According to ML-r²SCAN+rVV10, monoclinic GeSiS (C2/c) has a mean atomic volume of 22.3 Å³/atom.

According to ML-r²SCAN+U, orthorhombic Tm$_6$Sc$_4$Co$_5$O$_{20}$ (Cmce) has an E(next same-spin CB) − E(lowest CB) of 0.02 eV.

According to ML-r²SCAN+rVV10 shifted to the HSE06 gap, monoclinic C$_3$H$_{10}$NCl (P2$_1$/m) has a photon energy at which the direct absorption coefficient reaches 1 μm⁻¹ of 7.28 eV.

According to ML-r2SCAN meta-GGA, cubic Ba$_3$Ta$_4$O$_{12}$ (Im$\bar{3}$m) has a DOS at E$_F$ of 0.179 per eV per atom.

According to ML-r2SCAN meta-GGA, monoclinic Au$_3$InGe$_2$ (P2$_1$/m) has an interband contribution to ε$_2$ at 3 eV of 11.5.

At the ML-r2SCAN meta-GGA level, tetragonal NiIr$_3$Ga$_4$ (I4/mmm) shows a N(E$_F$) of 0.300 per eV per atom.

At the ML-r2SCAN meta-GGA level, cubic ZrW$_2$O$_8$ (P2$_1$3) shows a r2SCAN band gap without spin-orbit coupling of 4.25 eV.

According to ML-r2SCAN meta-GGA, tetragonal LaPt$_3$Ga$_4$ (P4/mmm) has a minimum unscreened plasma energy over polarizations of 4.37 eV.

At the ML-r²SCAN+U level, trigonal CoCu$_2$As$_2$PtO$_{10}$ (P$\bar{3}$1c) shows a ZPE of 71.7 meV/atom.

According to ML-r2SCAN meta-GGA, FNiRhGeAs (P4/nmm) has an intensity reflection coefficient at 650 nm of 49.4 %.

At the ML-r2SCAN meta-GGA level, tetragonal SrIr$_2$GaIn (P4/nmm) shows an E$_{coh}$ with spin-orbit coupling of 4.42 eV atom⁻¹.

At the ML-r2SCAN meta-GGA level, tetragonal Y$_3$Al$_4$ (P4/mbm) shows an ω$_p$,max of 3.51 eV.

According to ML-r2SCAN meta-GGA, Hf4ZnPbN2 (P-6m2) has an interband contribution to ε$_2$ at 1 eV of 39.3.

According to ML-r2SCAN meta-GGA, orthorhombic V$_{12}$CrSi$_3$ (Pmmm) has an elastic constant C$_{33}$ of 331 GPa.

At the ML-r²SCAN shifted to the HSE06 gap level, RbNa(SH)2 (R3m) shows a RI at 589 nm (along c) of 1.73.

According to ML-r2SCAN meta-GGA, triclinic Na$_2$Y$_3$Sc$_3$Ag$_4$S$_{12}$ (P1) has a minimum phonon thermal conductivity of 0.724 W m⁻¹ K⁻¹.